Compound & Theory & Remark & Schottky barrier Φ$_n$ [eV] \\
\hline
Ir$_3$Si(110)/Th$_3$Sb$_4$(110) & ML-r2SCAN+rVV10 with HSE06 band edges & this method failed a lab check & -0.07 \\
HfRu(100)/Ba$_4$As$_2$O(001) & ML-r2SCAN+rVV10 with HSE06 band edges & this method failed a lab check & 0.05 \\
Fm-3m HfC(100) on Fm-3m Na2O(111) & ML-r2SCAN+rVV10 with HSE06 band edges & this method failed a lab check & 2.07 \\
hexagonal Co(0001)/CaO(100) & ML-r2SCAN+rVV10 with HSE06 band edges & this method failed a lab check & 2.45 \\
AuSn$_4$(001)/KCl(100) & ML-r2SCAN+rVV10 with HSE06 band edges & this method failed a lab check & 3.12 \\
TaSb$_2$(10$\bar{1}$)/Li$_2$O(111) & ML-r2SCAN+rVV10 with HSE06 band edges & this method failed a lab check & 5.31 \\
Pnma NiSi(011) on Pnma GeSe(100) & ML-r2SCAN+rVV10 with HSE06 band edges & this method failed a lab check & 0.55 \\
Pnma Co2Si(100) on I-42m Zr3GeO8(001) & ML-r2SCAN+rVV10 with HSE06 band edges & this method failed a lab check & 1.71 \\
Fm-3m ScSb(100) on F-43m BP(110), fit 2 & ML-r2SCAN+rVV10 with HSE06 band edges & this method failed a lab check & 1.14 \\
P63/mmc Er(10-10) on Amm2 BaTiO3(100) & ML-r2SCAN+rVV10 with HSE06 band edges & this method failed a lab check; 4f levels left out & 0.16 \\
Cmcm VB(010) on P21/c As2Se3(010) & ML-r2SCAN+rVV10 with HSE06 band edges & this method failed a lab check & 1.15 \\
Ag(111)/Sr$_2$Nb$_2$O$_7$(010) & ML-r2SCAN+rVV10 with HSE06 band edges & this method failed a lab check & 0.23 \\
Ir$_2$P(100)/PbSe(100) & ML-r2SCAN+rVV10 with HSE06 band edges & this method failed a lab check & -0.07 \\
Fd-3m LaNi2(111) on Cmm2 V2MoO8(010) & ML-r2SCAN+rVV10 with HSE06 band edges & this method failed a lab check & -0.19 \\
Nb$_3$Si$_2$(111)/AlN(0001)A & ML-r2SCAN+rVV10 with HSE06 band edges & this method failed a lab check & 2.55 \\
Ni$_2$Si(001)/CaSb$_2$O$_6$(10$\bar{1}$2) & ML-r2SCAN+rVV10 with HSE06 band edges & this method failed a lab check & 0.64 \\
YNi$_2$(111)/hexagonal CdS(11$\bar{2}$0) & ML-r2SCAN+rVV10 with HSE06 band edges & this method failed a lab check & -0.06 \\
C2/m Ta2Te3(20-1) on P21/c La2SiO5(010) & ML-r2SCAN+rVV10 with HSE06 band edges & this method failed a lab check & 4.12 \\
P42/n Zr3Ge(100) on Pnma MoO3(100) & ML-r2SCAN+rVV10 with HSE06 band edges & this method failed a lab check & 0.15 \\
PtTe$_2$(0001)/Y$_3$Al$_5$O$_{12}$(100) & ML-r2SCAN+rVV10 with HSE06 band edges & this method failed a lab check & 2.88 \\
Pd(110)/SrAgP(10$\bar{1}$0) & ML-r2SCAN+rVV10 with HSE06 band edges & this method failed a lab check & 1.07 \\
CoAl(110)/BiSe$_2$(10$\bar{1}$) & ML-r2SCAN+rVV10 with HSE06 band edges & this method failed a lab check & 0.44 \\
HfIr$_3$(111)/Ge$_2$As$_2$Te$_5$(0001) & ML-r2SCAN+rVV10 with HSE06 band edges & this method failed a lab check & 0.05 \\
RuB$_2$(001)/ZnGa$_2$O$_4$(110), coincidence cell 3 & ML-r2SCAN+rVV10 with HSE06 band edges & this method failed a lab check & 0.95 \\
HfN(100)/BAs(110) & ML-r2SCAN+rVV10 with HSE06 band edges & this method failed a lab check & 1.64 \\
C2/m Hf2Te(001) on P4/nmm PrOCl(001) & ML-r2SCAN+rVV10 with HSE06 band edges & this method failed a lab check; 4f levels left out & 1.29 \\
Ni$_2$Si(100)/CsPbCl$_3$(100) & ML-r2SCAN+rVV10 with HSE06 band edges & this method failed a lab check & 0.90 \\
TiSe$_2$(0001)/AgLaOS(102) & ML-r2SCAN+rVV10 with HSE06 band edges & this method failed a lab check & 2.04 \\
Ru$_5$Si$_3$(110)/ε-GaSe(0001) & ML-r2SCAN+rVV10 with HSE06 band edges & this method failed a lab check & 0.59 \\
Al(111)/RbH(100) & ML-r2SCAN+rVV10 with HSE06 band edges & this method failed a lab check & 1.25 \\
P6/mmm NbB2(10-11) on Pnma YScO3(100) & ML-r2SCAN+rVV10 with HSE06 band edges & this method failed a lab check & 2.46 \\
Cmce Ga(001) on P2/c ScTaO4(110) & ML-r2SCAN+rVV10 with HSE06 band edges & this method failed a lab check & 1.41 \\